Estimates, from a fitted model

Columns: ML-estimated fundamental band gap [eV]; ML-estimated formation enthalpy [eV/atom]
Al0.75In0.25Se: 2.3, -0.89
KBiSe1.96S0.04: 0.9, -0.78
Zn0.22Hg0.78O: 2.1, -0.71
Hg3Sn6Mg4Sr2P14: 1.2, -0.41
Ag0.08Cu0.92Cd2InSe4: 1.1, -0.60
IrP2PrS2: 1.0, -1.28
Sr0.8Te0.55Se0.35Pb0.2O0.1: 1.6, -1.77
BiZnRbSe3: 1.4, -0.79
Ag2BeGeSe4: 2.0, -0.40
Bi6Pt3Eu2Ca9O27: 2.0, -2.24
NiC2N2O2: 3.4, -0.49
Al0.93Ga0.07P: 2.5, -0.78
Pt0.7Zn0.3S (#131): 1.3, -0.56
KSbW2O8: 3.6, -2.09
Hf2Cs3Sb5S18: 2.1, -0.79
Cd0.2Ga0.82Sb0.8S0.18: 0.8, -0.29
Zn2NbP3: 1.2, -0.48
IrAs1.8Ti0.2: 0.69, -0.53
HgCd12Ge3Te4S15: 2.0, -0.58
BaSe2O7: 4.7, -1.44
Pb0.2Sr0.8O: 3.3, -2.64
PtCs2S2: 1.9, -1.08
AlBa2SbO6 (#14): 3.9, -2.87
I0.9Li0.1: 1.3, -0.27